| Formula | Space group | Case | Functional | Defect formation energy [eV] |
|---|---|---|---|---|
| In-Sn compound InSn | P4/mmm | neutral In vacancy, In-rich | ML-DFT (r2SCAN) | 0.13 |